A fitted model's guesses for known or invented materials (not calculations):

With ML-r2SCAN+rVV10, we obtain for ZnF$_2$(100) with a Ta$_2$B(001) overlayer, coincidence cell 3 (remark: this method failed a lab check) an ideal work of separation (W$_{sep}$) of 2.61 J/m2.